Surrogate-model predictions

* monoclinic HfO2 in P21/c, B on Hf's site next to W on Hf's site: estimated HSE06 E_b (positive if bound) for neutral defects 3.12 eV
* Si (silicon), hydrogen–selenium defect pair (H_i–Se_Si): ML-HSE06 E_b (positive if bound) for neutral defects 1.68 eV